Source of all values: a machine-learned model estimating the named method's output, not calculations or measurements. Some random noise has been added.

Property: interface segregation energy (referenced to the dopant inside the semiconductor, negative if the best interface site attracts it); system: substitutional Sn on the Si site at the interface between amorphous Ta0.9Nb0.1O2.5 and Si(001) (remark: an idealized interface; a learned potential made the glass); ML-r2SCAN value: -0.39 eV.
Going by ML-r2SCAN, the segregation energy (dopant energy at the best interface site minus that inside the semiconductor) for Ge occupying one Si site placed at the WC (WC type)-on-Si(001) interface (remark: an idealized interface) should be about -0.2 eV.
If ML-r2SCAN is used for substitutional B where Au (fcc) meets Si(110) (remark: an idealized interface), the resulting bulk-to-interface segregation energy is -0.04 eV.
What does ML-r2SCAN give for the segregation energy (minimum dopant energy over interface sites minus its energy within the semiconductor) of N at an interstitial site at the interface that Ge(110) forms with Sc (hcp) (remark: an idealized interface)? -4.1 eV.
Entry for one Mn atom in an interstitial position at the interface between amorphous Tm0.7Al0.3O0.91N0.39 and SiGe3(001) (remark: an idealized interface; a learned potential made the glass): ML-r2SCAN segregation energy (best interface site versus semiconductor bulk, negative values favour pile-up) = -2.4 eV.
For substitutional Mg on the Si site at the buried interface of Ti3Ir-covered Si(110) (remark: an idealized interface), ML-r2SCAN gives the segregation energy (negative when the best interface site is more stable than a site inside the semiconductor) as -2.5 eV.
For the interface segregation energy (referenced to the dopant inside the semiconductor, negative if the best interface site attracts it) of LaSi2 on Ge(001) with an interstitial Ru atom at the interface (remark: an idealized interface), ML-r2SCAN yields -3.0 eV.
ML-r2SCAN predicts the segregation energy (best interface site versus semiconductor bulk, negative values favour pile-up) for a single C interstitial at the interface of WSi2 on Si(001) (remark: an idealized interface) to be -2.5 eV.
